Output of a DFT surrogate for real and hypothetical materials (not calculations)

ML-r²SCAN and r²SCAN+rVV10 run on MoSeO4 (P-1) finished: electronic permittivity = 5.5
ML-r2SCAN meta-GGA run on Cu2MnSiTe2Se2 (C2), neutral V(Se), under selenium-rich conditions finished: defect formation energy = 2.7 eV
ML-r2SCAN meta-GGA run on amorphous Sb46Ta28Sc21Sr5 oxynitride with 23% N (remark: a learned potential made the glass) finished: formation energy = -2.1 eV/atom
ML-r²SCAN+rVV10 with HSE06 band edges run on Pt2Si3(0001) (P63/mmc)/KNdTe2(10-14) (R-3m) Schottky contact (remark: this method failed a lab check; 4f levels left out) finished: electron barrier = 0.6 eV
ML-r2SCAN meta-GGA run on SnPd2PtO6 (Cmmm) (remark: without LO-TO splitting) finished: top optical phonon = 704 cm⁻¹
ML-r2SCAN meta-GGA run on Tl4ZrPt15 (P4/mmm), (112) surface finished: surface energy = 1.4 J/m²
ML-r2SCAN meta-GGA run on Ti6Al2O (P-31m), (10-11)-oriented surface finished: surface energy = 2.1 J/m²
ML-r²SCAN+rVV10 with HSE06 band edges run on CsCl(110) (Pm-3m)/CuInSe2(110) (I-42d) finished: valence offset (film less substrate) = -2.9 eV